Neural-network predictions for possibly hypothetical materials.

Within ML-r²SCAN, Ta2O5 [C2/m, #12] (remark: without LO-TO splitting) is found to have a highest phonon wavenumber at q = 0 (without LO–TO splitting) of 918 cm⁻¹.
Tl2MnAs2S5 [Cmce, #64] was studied in ML-r²SCAN (remark: without LO-TO splitting), where its highest phonon wavenumber at q = 0 (without LO–TO splitting) equals 381 cm⁻¹.
Within ML-r²SCAN, Sr5LaGaHf3Ge2O18 [P3] (remark: without LO-TO splitting) is found to have a highest phonon wavenumber at q = 0 (without LO–TO splitting) of 830 cm⁻¹.
Within ML-r²SCAN, Ge5As4Se4O9 [P-1] (remark: without LO-TO splitting) is found to have a highest phonon wavenumber at q = 0 (without LO–TO splitting) of 781 cm⁻¹.